Predictions of a model fitted to DFT for known or invented materials

formula; space group; functional; result
C15H16INO4; P21, no. 4; ML-r2SCAN+rVV10; hole effective mass 10.1 mₑ
Lu3NiGaO7; P63, no. 173; ML-DFT (r2SCAN); hole effective mass 5.6 mₑ
KNaTeF6; P3, no. 143; ML-DFT (r2SCAN); hole effective mass 8.2 mₑ
Zr2TeO6; P21/c, no. 14; ML-DFT (r2SCAN); hole effective mass 2.68 mₑ
HgBe3Se4; C2; ML-HSE06 with spin-orbit coupling where it matters, averaged at 300 K, over all directions; average hole effective mass (HSE06) 0.61 mₑ
TlIn(CO3)2; C2/c, no. 15; ML-DFT (r2SCAN); hole effective mass 4.8 mₑ
Sr4Al6CrO16; I-4m2, no. 119; ML-DFT (r2SCAN); hole effective mass 3.7 mₑ
ThH2Cl2; R-3m, no. 166; ML-r2SCAN+rVV10; hole effective mass 1.27 mₑ
SrB2S4; Cccm; ML-DFT (r2SCAN); hole effective mass 0.86 mₑ
Na2ScInS4; R-3m; ML-HSE06 with spin-orbit coupling where it matters, averaged at 300 K, over all directions; average hole effective mass (HSE06) 0.96 mₑ
Sr2Ca2GeC; P-6m2, no. 187; ML-DFT (r2SCAN); hole effective mass 0.47 mₑ
PrAlO4; P21/c, no. 14; ML-r2SCAN+U; hole effective mass 2.85 mₑ
CsCo2RhCl8; R-3, no. 148; ML-r2SCAN+U+rVV10; hole effective mass 7.8 mₑ
C16H10Br12; P-1; ML-r2SCAN+rVV10; hole effective mass 4.4 mₑ
KNaS; P4/nmm; ML-DFT (r2SCAN); hole effective mass 2.51 mₑ
Tl2AlRhO4; C2/m, no. 12; ML-DFT (r2SCAN); hole effective mass 1.05 mₑ
Fr2PbHgCl4; C2/m; ML-r2SCAN+rVV10; hole effective mass 0.96 mₑ
LuBiO4; I41/a, no. 88; ML-DFT (r2SCAN); hole effective mass 4.5 mₑ
Ba9Sr3As4N4; P-1, no. 2; ML-DFT (r2SCAN); hole effective mass 1.01 mₑ
Fr2PO3F; Pnma, no. 62; ML-DFT (r2SCAN); hole effective mass 6.4 mₑ
Cs2TlVCl6; P2, no. 3; ML-r2SCAN+U+rVV10; hole effective mass 2.99 mₑ
GdMg16Ti8GeO33; P21; ML-DFT (r2SCAN); hole effective mass 24.5 mₑ
C22H22O4; P-1, no. 2; ML-r2SCAN+rVV10; hole effective mass 7.4 mₑ
Be2AlPN4; Pnma, no. 62; ML-r2SCAN, without spin-orbit coupling, averaged at 300 K, over all directions; avg. m_h* 1.43 mₑ
SrMgV2O7; P21/c, no. 14; ML-DFT (r2SCAN); hole effective mass 10.6 mₑ
Zr2Ru3OsSi2; R3m; ML-DFT (r2SCAN); hole effective mass 0.287 mₑ
Ca2YAgTe4; P2/m, no. 10; ML-r2SCAN+rVV10; hole effective mass 0.48 mₑ
C19H24Br2Se2O9; P1; ML-r2SCAN+rVV10; hole effective mass 10.4 mₑ
Rb3Sc2CTe6; P-1, no. 2; ML-r2SCAN+rVV10; hole effective mass 1.42 mₑ
Rb2Na2CrFeF9; P4/mmm, no. 123; ML-r2SCAN+U; hole effective mass 30.0 mₑ
Cu4O3; I41/amd; ML-DFT (r2SCAN); hole effective mass 2.39 mₑ
Pd(O2)Cl2; P-1, no. 2; ML-DFT (r2SCAN); hole effective mass 2.96 mₑ